Surrogate-model predictions

formula	system	method	fixed-charge binding energy for N_O(+5) + Sc_Ga(0) → N_O–Sc_Ga(+5) [eV]
crystalline InGaZnO4, with Ga and Zn ordered in rows	N_O-Sc_Ga complex	ML-estimated HSE06	-0.37